The Pt–Tm exchange defect in hexagonal Pt₃TmB₂ (space group P6/mmm) (charge: 0) was studied in ML-r²SCAN, where its energy required to interchange two atoms on nearby lattice sites equals 3.80 eV.

Ti and Sr on each other's sites in Sr3TiO5 (space group P4/ncc) (charge: 0) was studied in ML-r²SCAN, where its energy required to interchange two atoms on nearby lattice sites equals 4.10 eV.